Values estimated by a neural network.

Task: estimate the ML-r2SCAN result for the (01$\bar{1}$2) facet of Sr$_3$IrO$_6$ in R$\bar{3}$.
Answer: IP 3.67 eV

Q: What does ML-HSE06 give for the (102) surface of Cu4MoS4 in I-42m (from the bulk band edges)?
A: The IP is 5.54 eV.

Q: What does ML-r2SCAN+rVV10 give for double-layer VNi$_2$Te$_3$ (remark: this method failed a lab check)?
A: The separation work is 0.357 J/m².

Task: estimate the ML-r2SCAN result for BaZnOSe in P3m1.
Answer: heat of formation -1.94 eV/atom

Q: What does ML-r2SCAN give for the (310) surface of La2MnO5 in C2/m?
A: The surface energy is 0.97 J/m².

Task: estimate the ML-r2SCAN result for a Hf$_3$Rh$_5$ contact to Si (001).
Answer: interface energy E$_{int}$ 0.25 J/m²

Task: estimate the ML-r2SCAN+rVV10 result for non-crystalline Al$_2$O$_3$-Nb$_2$O$_5$-HfO$_2$-Sc$_2$O$_3$ (32.5 mol% Al$_2$O$_3$, 23 mol% Nb$_2$O$_5$ and 3.2 mol% Sc$_2$O$_3$, balance HfO$_2$) (remark: a learned potential made the glass).
Answer: Young's modulus 126 GPa

Q: What does ML-r2SCAN with HSE06 band edges give for a Lu$_5$Si$_3$ contact to ZnS (001) (remark: this method failed a lab check)?
A: The electron Schottky barrier is 0.76 eV.

Task: estimate the ML-r2SCAN result for the (02$\bar{2}$1) facet of Ca$_8$La$_{15}$FeO$_{32}$ in R$\bar{3}$m.
Answer: surface energy 0.93 J/m²

Task: estimate the ML-r2SCAN+rVV10 result for Cu$_3$SbMo$_2$O$_9$ in I2$_1$2$_1$2$_1$.
Answer: heat of formation -1.48 eV/atom

Q: What does ML-r2SCAN give for the (0001) surface of Zr3VSe6 in R-3?
A: The work function is 3.85 eV.

Q: What does ML-r2SCAN give for Au$_3$TlC in Pm$\bar{3}$m?
A: The Drude plasma frequency is 4.70 eV.